# Learned estimates of DFT results for known or invented materials (not first-principles results)

Na4TiTeSe3 (space group Pnma) was studied in ML-r2SCAN and r2SCAN+rVV10, where its electronic dielectric constant equals 4.44. tetragonal dicadmium stannate (Cd2SnO4) (space group P4122) was studied in ML-r2SCAN meta-GGA, where its high-frequency dielectric constant ε_∞ (r2SCAN) equals 4.34. rhombohedral FrBrCl2 (space group R-3m) was studied in ML-HSE06 hybrid DFT, where its electronic dielectric constant equals 3.19. monoclinic C10H12FNO3 (space group P21) was studied in ML-r2SCAN and r2SCAN+rVV10, where its electronic dielectric constant equals 2.60. BaAs2O6 (space group P4/n) was studied in ML-r2SCAN meta-GGA, where its high-frequency dielectric constant ε_∞ (r2SCAN) equals 3.35. monoclinic CuAlSi2As4 (space group C2/c) was studied in ML-r2SCAN and r2SCAN+rVV10, where its electronic dielectric constant equals 12.2. Within ML-r2SCANh, BaGeSe3 (space group P-1) is found to have an electronic dielectric constant of 5.76. NaReO4 (space group P213) was studied in ML-PBE0, where its electronic dielectric constant equals 2.34. rhombohedral Sr2CoB6O12 (space group R-3) was studied in ML-HSE06 hybrid DFT, where its electronic dielectric constant equals 2.76. Within ML-HSE06 hybrid DFT, trigonal Ba5V5O14 (space group P-3m1) is found to have an electronic dielectric constant of 5.22. Within ML-HSE06 hybrid DFT, trigonal Mg2In2OS4 (space group P-3m1) is found to have an electronic dielectric constant of 4.85. Within ML-HSE06 hybrid DFT, Zr2SnSe5 (space group Ccc2) is found to have an electronic dielectric constant of 9.9. Within ML-r2SCAN and r2SCAN+rVV10, cubic Ba2MgH6 (space group Fm-3m) is found to have an electronic dielectric constant of 4.00. CoGaCr2O6 (space group R3) was studied in ML-HSE06, on the structure from r2SCAN+U, where its electronic dielectric constant equals 5.22. Rb3KRe2N6 (space group Cmc21) was studied in ML-r2SCAN meta-GGA, where its high-frequency dielectric constant ε_∞ (r2SCAN) equals 4.16. triclinic CaCrP2O7 (space group P-1) was studied in ML-r2SCAN+U and HSE06, where its electronic dielectric constant equals 2.79. Within ML-r2SCAN meta-GGA, hexagonal Li18V3Sn3AsSe16Br10 (space group P63mc) is found to have an electronic dielectric constant of 4.20. Within ML-HSE06 hybrid DFT, Cd4In6O12Te (space group I-43m) is found to have an electronic dielectric constant of 4.25. Within ML-HSE06 hybrid DFT, monoclinic Cu2CdGeSe3S (space group P21/c) is found to have an electronic dielectric constant of 7.99. Within ML-HSE06, on the structure from r2SCAN+U, Zn4GeO5 (space group C2/m) is found to have an electronic dielectric constant of 4.73. KRbSn2P2 (space group C2) was studied in ML-r2SCAN meta-GGA, where its high-frequency dielectric constant ε_∞ (r2SCAN) equals 7.80. Within ML-HSE06 hybrid DFT, SrSn(AsO4)2 (space group C2/m) is found to have an electronic dielectric constant of 2.96. cubic Rb2KFeF6 (space group Fm-3m) was studied in ML-HSE06 hybrid DFT, where its electronic dielectric constant equals 2.09. Within ML-r2SCAN meta-GGA, KGaTe2 (space group Pna21) is found to have a high-frequency dielectric constant ε_∞ (r2SCAN) of 5.84. Within ML-HSE06 hybrid DFT, monoclinic PbZn8Sn3O16 (space group P2) is found to have an electronic dielectric constant of 4.07. Within ML-r2SCAN and r2SCAN+rVV10, TlIn3S3 (space group Pnnm) is found to have an electronic dielectric constant of 8.8. Within ML-HSE06, on the structure from r2SCAN+rVV10, MgGa2Se4 (space group I4/m) is found to have an ε_∞ (HSE06) of 5.91. Within ML-r2SCAN meta-GGA, Sr4Zr11O26 (space group I41cd) is found to have an electronic dielectric constant of 4.34. Within ML-r2SCAN meta-GGA, Pb7MgZr8O24 (space group P1) is found to have an electronic dielectric constant of 5.37. tetragonal Rb3Mn2Br7 (space group I4/mmm) was studied in ML-HSE06 hybrid DFT, where its electronic dielectric constant equals 3.07. monoclinic IrCr(PO4)2 (space group P21/m) was studied in ML-HSE06 hybrid DFT, where its electronic dielectric constant equals 3.73. orthorhombic Ac2NBr3 (space group Ibam) was studied in ML-r2SCAN and r2SCAN+rVV10, where its electronic dielectric constant equals 4.26.